{"formula": "Rh(001) on LaPO4(001) (monazite structure)", "xc": "ML-r2SCAN+rVV10", "remark": "this method failed a lab check", "work of separation W_sep [J/m²]": 1.05}
{"formula": "N-ended Ta₂N(0001) (ε-Fe2N type) with an Al₃Sc(111) overlayer", "xc": "ML-r2SCAN+rVV10", "remark": "this method failed a lab check", "work of separation W_sep [J/m²]": 2.60}
{"formula": "B₂O₃(011̄1) (trigonal boria type) with an Ag(111) overlayer", "xc": "ML-r2SCAN+rVV10", "remark": "this method failed a lab check", "work of separation W_sep [J/m²]": 0.32}
{"formula": "Sc-ended ScB₂(0001) (aluminium diboride type) with a Ni(111) overlayer", "xc": "ML-r2SCAN+rVV10", "remark": "this method failed a lab check", "work of separation W_sep [J/m²]": 4.42}
{"formula": "Al-ended Nb₂AlC(0001) (211 MAX type) with a K(110) overlayer", "xc": "ML-r2SCAN+rVV10", "remark": "this method failed a lab check", "work of separation W_sep [J/m²]": 0.91}
{"formula": "Pd(111) on Si-ended W5Si3(110) (W5Si3 structure)", "xc": "ML-r2SCAN+rVV10", "remark": "this method failed a lab check", "work of separation W_sep [J/m²]": 4.05}
{"formula": "Sn-ended CaSnO₃(010) (orthorhombic perovskite type) with a Cd(0001) overlayer", "xc": "ML-r2SCAN+rVV10", "remark": "this method failed a lab check", "work of separation W_sep [J/m²]": 0.98}
{"formula": "Si₃N₄(101̄0) (α-silicon nitride structure) with a TiAl(101) overlayer", "xc": "ML-r2SCAN+rVV10", "remark": "this method failed a lab check", "work of separation W_sep [J/m²]": 3.02}